Estimates, from a fitted model

For each compound: ML-estimated melting point T_m [K]; ML-estimated average atomic volume [Å³]; ML-estimated nanoindentation hardness [HV]; ML-estimated Debye characteristic temperature [K]; ML-estimated thermal conductivity [W/mK]
Y₃Ga₇Fe₃S₁₈, 1382, 20.7, 380, 291, 1.47
NI₃, 306, 36.8, 70, 102, 1.11
SrBi₂F₈, 1014, 14.46, 180, 275, 0.75
Nd₄P₂₃, 1242, 20.7, 551, 342, 3.66
Ta₂Sn₇Sb₃Br₉O₁₃, 892, 22.6, 240, 191, 0.91
DyOs₂, 2616, 17.78, 800, 266, 10.4
SrLu₂I₈, 965, 42.1, 80, 111, 0.58
Nd₂Si₂H₄O₉, 1178, 10.50, 557, 444, 1.88
MnAg, 1327, 16.58, 150, 266, 46.7
MnF₅, 399, 12.90, 200, 269, 1.97
Zr3Ge2, 2519, 19.36, 782, 380, 14.6
K₀.₁₉Rb₀.₈₁Cl, 939, 35.0, 14, 176, 1.79
NbPt₅, 1955, 15.31, 330, 273, 22.2
Rb₃CaH₅, 840, 23.1, 130, 236, 2.14
Tl₃GaS₃, 785, 26.7, 76, 142, 0.55
TlSbO2, 915, 19.50, 150, 181, 2.03